Estimated by a model fitted to DFT

According to ML-predicted DFT-HSE06, N on O's site next to Sn on Al's site in α-Al2O3 (R-3c) (remark: shallow levels aren't counted) has a transition level (4+/2+) above E$_v$ of 0.52 eV.
According to ML-estimated DFT-HSE06, a P–H defect pair (P$_{\mathrm{O}}$–H$_{\mathrm{i}}$) in o-hafnium dioxide (Pca2$_1$, #29) (remark: shallow levels aren't counted) has a transition level (0/2-) above E$_v$ of 4.4 eV.
At the ML-DFT-HSE06 level, a C–H defect pair (C$_{\mathrm{i}}$–H$_{\mathrm{i}}$) in monoclinic zirconium oxide (P2$_1$/c, #14) (remark: shallow levels aren't counted) shows a transition level (+/-) above E$_v$ of 3.18 eV.
At the ML-estimated DFT-HSE06 level, an As–Ru defect pair (As$_{\mathrm{C}}$–Ru$_{\mathrm{C}}$) in cubic diamond (carbon) (remark: shallow levels aren't counted) shows a triple donor level (3+/2+) above E$_v$ of 0.87 eV.
At the ML-predicted DFT-HSE06 level, Ag on Ga's site next to interstitial Ga in wurtzite GaN (P63mc) (remark: shallow levels aren't counted) shows a double donor level (2+/+) above E$_v$ of 0.13 eV.